compound & symmetry & theory & ⟨ε$_2$^inter⟩ (800–2500 nm) \\
\hline
monoclinic YHf$_5$In$_6$ & P2/m & ML-r²SCAN & 26.0 \\
orthorhombic ScZr$_3$Ir$_4$ & Pmmm & ML-r²SCAN & 26.2 \\